{"compound": "Si1−xGex (x = 0.1875)/MgS heterostructure, coherently strained to (110)-oriented Ge", "method": "ML-HSE06+SOC", "estimated bandgap of the second layer [eV]": 4.37}
{"compound": "LuY2TaO7", "space_group": "Cmcm, orthorhombic", "method": "ML-r2SCAN", "hole Fröhlich coupling constant": 3.8}
{"compound": "ThUCr4", "space_group": "Amm2, orthorhombic", "method": "ML-r2SCAN", "min(E_non-FM) − EFM [meV per magnetic atom]": -220}
{"compound": "Ti4TaCo5", "space_group": "P4/mmm", "method": "ML-r2SCAN", "imaginary part of the interband dielectric function at 0.5 eV": 46}
{"compound": "YIn3N4", "space_group": "P-1, triclinic", "method": "ML-r²SCAN+SOC", "spin-splitting parameter α of the conduction band [eV Å]": 0.0000}
{"compound": "Ba2VN3", "space_group": "C2/c, monoclinic", "method": "ML-r2SCAN", "estimated logarithmic volume derivative of the minimum direct bandgap [eV]": -0.39}
{"compound": "ScMnRh", "space_group": "Pnma", "method": "ML-r2SCAN", "single-crystal elastic constant C66 [GPa]": 50.2}
{"compound": "Mg5Pd6Co", "space_group": "Cmmm", "method": "ML-r2SCAN", "width of the hyperbolic region [eV]": 0.000}
{"compound": "Y4SiTe2Se", "space_group": "P2/m, monoclinic", "method": "ML-r²SCAN+rVV10", "remark": "probably metallic, and in good metals electrons carry most of the heat", "minimal lattice thermal conductivity (k_min) [W m-1 K-1]": 0.652}
{"compound": "SrSiSn3", "space_group": "P21/m, monoclinic", "method": "ML-r2SCAN", "imaginary part of the interband dielectric function at 1 eV": 32.7}
{"compound": "La5Rh2Zn5", "space_group": "C2/m", "method": "ML-r2SCAN", "reflectance at 450 nm [%]": 51.3}
{"compound": "CrFe3Ag2", "space_group": "Cmcm", "method": "ML-r2SCAN", "zero-point energy correction [meV per atom]": 30.3}
{"compound": "BaCaO2", "space_group": "I41/amd", "method": "ML-r²SCAN+rVV10 shifted to the HSE06 gap", "direct absorption onset at α = 1 μm⁻¹ [eV]": 4.14}
{"compound": "PdCu2Au6", "space_group": "C2/m, monoclinic", "method": "ML-r2SCAN", "spin polarisation of the current [%]": 21}
{"compound": "Pd5AuAl", "space_group": "P4/mmm", "method": "ML-r2SCAN", "fraction of incident sunlight absorbed by an opaque specimen [%]": 34.9}
{"compound": "Hf3Cu4Si2", "space_group": "P-62m, hexagonal", "system": "neutral Cu-site vacancy, in the copper-rich limit", "method": "ML-r2SCAN", "total moment difference (final − initial) [Bohr magnetons]": 0.00}